Estimates, from a fitted model

# ML-estimated forbidden gap [electron-volts]; ML-estimated melting point T_m [K]; ML-estimated bulk modulus [GPa]
DyHgKSe$_3$: 2.34, 1225, 31.9
BiFeOSe: 0.62, 1173, 67
CdIn$_2$O$_5$Pb: 2.61, 1515, 130
LuVTe2O8: 2.64, 1174, 64
Fe$_{0.95}$Co$_{0.05}$Cu$_2$SnSe$_4$: 1.15, 966, 59
GeSe0.07O1.93: 4.29, 1335, 74
KLiSe$_4$Tb$_2$: 2.71, 1627, 40.6
CrCl$_{0.99}$Re$_{0.01}$O: 2.50, 1342, 28.3
Al$_{0.22}$Ga$_{0.78}$N: 3.86, 2261, 203
AlI$_4$KO$_{12}$ [No. 1]: 4.26, 744, 27.7
Ba$_{0.94}$Sr$_{0.06}$Se: 3.46, 2026, 41.2
ClGeO: 4.45, 559, 16.2
La$_2$MnO$_7$Si$_2$: 4.20, 1813, 125
Al3Ag7O8: 2.14, 1264, 112
Nb$_{0.1}$Sb$_{1.9}$O$_3$ [No. 56]: 2.91, 987, 31.0
Cu$_{2.03}$Zn$_{1.04}$Ge$_{0.66}$Si$_{0.31}$Se$_{3.2}$Te$_{0.8}$ [No. 82]: 1.36, 1097, 65